Surrogate-model predictions

Within estimated HSE, zirconium-vacancy-assisted migration of zirconium-site calcium in monoclinic ZrO2 (net charge -6) is found to have a migration barrier of 2.5 eV.
Within surrogate r²SCAN, interstitial boron (B_i) diffusion in ZnTe (net charge 0) is found to have a migration barrier of 0.71 eV.
Within estimated HSE, silicon-vacancy-assisted migration of silicon-site gold in 4H-SiC (singly positive) is found to have a migration barrier of 4.71 eV.